Machine-learning estimates, not calculations

tetragonal MoSi2(101) on top of rhombohedral LaAlO3(11-20) | surrogate r²SCAN+rVV10 (remark: this method failed a lab check: work of separation) | work of separation 1.5 J/m²
cubic Nb3Al2C(100) on top of hexagonal Tc(10-11) | surrogate r²SCAN+rVV10 | work of separation 4.9 J/m²